Estimates, from a fitted model

compound | ML-estimated E_g [eV]
Cs₂MgSn₃O₈ = 3.90
Na₉Bi₁₃O₂₄ = 2.69
Ce₁.₉La₀.₁O₃ = 2.58
RbLaAgSe3 = 2.04
LaEr₃S₆ (P2₁/m, monoclinic) = 2.35
Sr2Ge0.2Si0.8S4 = 3.53
SmIn₃S₄I₄ = 2.22
AgMg₂AlTe₃.₅S₀.₅ (I4̄2m, tetragonal) = 2.42
Ca₃Fe₂Mg₅O₁₁ (F4̄3m, cubic) = 2.50
Y₀.₁₃Ga₀.₈₇P (P6₃mc, hexagonal) = 1.90
KBr₀.₀₁I₀.₉₉O₄ (I4₁/a, tetragonal) = 3.67
EuAl2Te4 = 1.87
H₂Ti₆O₃.₉S₉.₁ = 1.06
Li0.3Cs0.7Si2N3 (Cmc21) = 5.41
LiZnBTe₀.₁₂O₂.₈₈ = 3.99
CeB₆₆ = 1.01
CuIn₀.₆Al₀.₄S₂ = 2.09
Na2HgTe0.2Se1.8 = 1.53
Li₀.₉₂Cs₀.₀₈I = 5.93
SrLi₂SiS₄ = 4.34
Zn₅P₂O₁₀ = 5.24
ordered AsS₁.₅Se₂.₅ = 1.83
Te0.08W0.92O2 = 1.08
Zn₀.₉₃Zr₀.₀₇O = 3.38
Na₄GaCoO₅ = 1.88
AgAl0.95Fe0.05O2 = 3.06
Sr₃B₂N₄ = 3.49
SbOAs = 1.38
Y₂₄BO₃₉ = 5.89
SnZr₀.₄₅Ti₀.₅₅Se₃ = 0.72
S₀.₀₄Se₀.₉₆ = 1.92
Be₂Si (Pnma, orthorhombic) = 1.08